Note: every value here is a machine-learned estimate of the named method's result; none was calculated or measured. Some random noise has been added.

In ML-predicted r2SCAN, the segregation energy per atom (most stable interface position minus a position inside the semiconductor) associated with one Sc atom in an interstitial position at the Si(111) face beneath a layer of Y (remark: an idealized interface) is -0.43 eV.
Based on ML-predicted r2SCAN, the segregation energy (final minus initial energy as the dopant leaves the semiconductor interior for the best interface site) for the C_Si substitutional defect at the buried interface of CaAl2-covered Si(001) (remark: an idealized interface) is estimated at about -0.30 eV.
Question: For an extra Cu atom between lattice sites at the interface that Ge(001) forms with Er5Si3 (Mn5Si3 type) (remark: an idealized interface), what is the segregation energy in ML-predicted r2SCAN? Answer: -1.9 eV.
With ML-predicted r2SCAN, the best-site segregation energy (interface minus semiconductor interior) for an interface between CuAl and Si(001) containing Sb occupying one Si site (remark: an idealized interface) is -1.0 eV.
Estimated segregation energy per dopant atom for the PdGe (MnP type)/Si(001) heterointerface hosting an interstitial Cr atom (remark: an idealized interface) (ML-predicted r2SCAN): -2.01 eV.
This section concerns Zr at an interstitial site at the interface of Si(001) with an overlayer of amorphous HfTiO4 (remark: an idealized interface; a learned potential made the glass), whose interface segregation energy (referenced to the dopant inside the semiconductor, negative if the best interface site attracts it) in ML-predicted r2SCAN is -0.7 eV.
If you need the minimum segregation energy (interface minus semiconductor interior, at the most favourable site) for an interstitial Nb atom sitting between the Tm (hcp) film and the SiGe(110) surface (remark: an idealized interface), ML-predicted r2SCAN gives -2.27 eV.
If ML-predicted r2SCAN is used for an interstitial S atom at the interface that Ge(110) forms with W (remark: an idealized interface), the resulting solute segregation energy (energy with the dopant at its preferred interface site less that with it in the semiconductor) is -3.7 eV.
The interfacial segregation energy that ML-predicted r2SCAN assigns to the Sn/Si(110) interface with Be on the Si sublattice (remark: an idealized interface) is -1.0 eV.
The segregation energy per dopant atom that ML-predicted r2SCAN assigns to a single C atom replacing Si at the interface of LaCu2 on SiGe(001) (remark: an idealized interface) is -1.4 eV.
If you need the dopant segregation energy (best interface site relative to the semiconductor interior, negative if the interface is preferred) for a substitutional Se atom at the interface between VSi2 and Si(110) (remark: an idealized interface), ML-predicted r2SCAN gives -2.5 eV.
Estimated interface segregation energy for N on the Si sublattice at the buried interface of amorphous Dy2O3-covered SiGe(001) (remark: an idealized interface; a learned potential made the glass) (ML-predicted r2SCAN): about -2.3 eV.
